According to ML-r2SCAN, the (111) surface of ZrZnCoGe [Pmmm] has a γ_surf of 1.54 J/m².
At the ML-r2SCAN level, the (21-30) surface of La3Cu8Sn4 [P63mc] shows a γ_surf of 1.14 J/m².
At the ML-r2SCAN+rVV10 level, the (02-21) surface plane of BPt2 [#164] shows a γ_surf of 1.78 J/m².
According to ML-r2SCAN, the (001) surface plane of Pt2SnTa [#62] has a γ_surf of 1.10 J/m².
At the ML-r2SCAN level, the (0001) surface plane of FKO3W [#174] shows a γ_surf of 0.26 J/m².
At the ML-r2SCAN level, the (301) surface plane of Dy4SSb3 [#139] shows a γ_surf of 0.63 J/m².
According to ML-r2SCAN, the (10-1) surface of Ac2Ag2P3 [C2/m] has a γ_surf of 0.75 J/m².
At the ML-PBEsol level, the (103) surface plane of C9Ta4Ti5 [#139] shows a γ_surf of 1.97 J/m².